Rough figures, taken from calculations and perturbed at random.

With the approximate HSE06 with spin–orbit coupling functional, the hole barrier from the first layer into the second for a GaAs/In0.5625Al0.4375As0.25P0.75 heterostructure on GaAs(001) works out to 0.57 eV.
Our approximate HSE06 estimate of the binding energy (positive if they attract) (Fermi level at the conduction band's bottom) for a divacancy (V2) (VC–VC) in diamond (carbon) is about 2.17 eV.
Next is ZnP2(001) [P43212] on a HfO2(100) [Pca21] substrate, where approximate r2SCAN+rVV10 with HSE06 band edges puts the conduction offset (film less substrate) at -0.46 eV.
For diffusion of interstitial oxygen in rock-salt zirconium(III) nitride, approximate r²SCAN gives the migration barrier (in all three dimensions) as about 1.92 eV.
The electron barrier from the first layer into the second for an AlAsP (P content 18.75%)/AlGaAs (Al content 43.75%) heterostructure on GaAs(110), according to approximate HSE06 with spin–orbit coupling, is 0.15 eV.
With exchange and correlation described by approximate r²SCAN, the valence band offset (In0.5Al0.5As less InP) for the In0.5Al0.5As-on-InP(001) heterointerface is 0.30 eV.
Evaluating the top of the highest hop in which the guest moves for vacancy-assisted diffusion of substitutional selenium on silicon sites in 3C-carborundum (neutral charge state, unpaired electrons: 2) (remark: In r2SCAN the search met a form with two or more host atoms on other elements' sites, 1.6 eV under the path's top) with approximate HSE06 gives 0.46 eV.
For SrMg2As2(0001) [P-3m1] on top of MoS2(0001) [R3m], the work of separation expected from approximate r2SCAN+rVV10 is about 0.2 J/m².
Q: What is the approximate PBE0 transition level above valence band (+3/+2) for nitrogen substituting for oxygen (NO) in hafnium zirconate (HfZrO4) (Pc, an ordered alloy)? A: about 2.88 eV.
Q: What is the approximate HSE06 transition level above valence band (+1/-1) for interstitial hydrogen adjacent to carbon substituting for oxygen (H_i–C_O) in hafnium zirconate (HfZrO4) (Pc, an ordered alloy)? A: about 2.70 eV.
For silicon contacted by amorphous Co0.50Si0.50 (sample 1) with P in place of Si at site 1 of plane 5 (4 neighboring Si atoms), the segregation energy from the bulk expected from approximate HSE06 (Ansatz, unrelaxed) is about -0.7 eV.
Entry for a titanium–oxygen divacancy (VTi–VO) in tetragonal strontium titanium oxide (I4/mcm) (remark: sensitive to the host's soft mode; the perfect host can distort, which the reference lacks; the host may rearrange around v_O–v_Ti(+1)): approximate r²SCAN transition level above valence band (+1/-2) = 0.2 eV.
The approximate r²SCAN functional places the lowest energy found relative to the nearest pair (charge -2, 4.54 Å apart) for the gallium vacancy adjacent to sulfur substituting for nitrogen (VGa–SN) in gallium mononitride (GaN) (remark: S_N–v_Ga can rearrange into a lower defect) at about 2.0 eV.
Approximate r²SCAN puts the segregation energy (from the interior of Si) for substitutional C on Ge or Si sites at the Si0.75Ge0.25/Si(110) interface (0.6×10¹⁴ per cm²) (remark: the alloy is an ordered stand-in) at about -0.06 eV.
The approximate PBE0 data give the transition level above valence band (+1/0) for magnesium substituting for gallium adjacent to chlorine substituting for oxygen (MgGa–ClO) in monoclinic gallia as about 0.5 eV.
[approximate r²SCAN] The migration barrier (within the (0 0 1) plane) for vacancy-assisted diffusion of substitutional fluorine on oxygen sites in wurtzite beryllium monoxide (1+ charge state) (remark: At the highest saddle the closed shell isn't the lowest electronic state) is about 4.32 eV.
The table lists the approximate HSE06 shift of the band offsets (In0.25Ga0.75As less GaAs) for B substituting for Ga or In at the In0.25Ga0.75As/GaAs(001) interface (1.56×10¹⁴ per cm²) as about 0.0 eV.
The approximate HSE06 binding energy (positive if they attract) (Fermi level at the host's own trapped hole's level) for Al on Ti's site next to Na on Sr's site in tetragonal SrTiO3 (I4/mcm) (remark: sensitive to the host's soft mode; the perfect host can distort, which the reference lacks; the host may rearrange around Al_Ti–Na_Sr(0)) is 0.67 eV.
